ML estimates for known or invented materials (not first-principles results)

Within ML-DFT-r2SCAN, BaCaSb2O6 in R3 is found to have an estimated minimum vertical gap between the valence and conduction bands of 2.5 eV.
Within ML-r2SCAN+rVV10, Cs4CeTl2Cd2Br7Cl7 in Pmm2 is found to have an estimated minimum vertical gap between the valence and conduction bands of 0.7 eV.